Surrogate-model predictions

Formula, Method, Remark, Work of interfacial separation [J/m^2]
film of cubic TmAu (110) on tetragonal Zr₃GeO₈ (001), ML-r2SCAN+rVV10, this method failed a lab check: work of separation, 2.4
film of cubic MgAg (100) on hexagonal LaBr₃ (11-20), ML-r2SCAN+rVV10, this method failed a lab check: work of separation, 0.4
film of hexagonal LaSeF (0001) on cubic GaSb (111)A, ML-r2SCAN+rVV10, -, 0.9
film of fcc Al (111) on cubic RhSi (110), ML-r2SCAN+rVV10, -, 2.1
film of rhombohedral MoB₂ (01-12) on hexagonal K₃Sb (10-10), ML-r2SCAN+rVV10, this method failed a lab check: work of separation, 1.3
film of tetragonal V₃B₂ (100) on cubic NaBr (100), ML-r2SCAN+rVV10, this method failed a lab check: work of separation, 1
film of tetragonal ZrSiS (001) on cubic Pd₁₃Te₃ (100), ML-r2SCAN+rVV10, -, 1.5
film of rhombohedral Ni₃S₂ (10-11) on tetragonal YSi₂ (001), ML-r2SCAN+rVV10, -, 2.2
film of monoclinic CoGe (100) on orthorhombic CaAg (010), ML-r2SCAN+rVV10, -, 2.2
film of MAX-phase Ti₂GaN (0001) on rhombohedral GaF₃ (01-12), ML-r2SCAN+rVV10, this method failed a lab check: work of separation, 2.8
Fm-3m Au(110) on Pnma Ni2Ge(100), ML-r2SCAN+rVV10, -, 2.3
film of B2 ErMg (111) on monoclinic La₂Si₂O₇ (001), ML-r2SCAN+rVV10, this method failed a lab check: work of separation, 2.1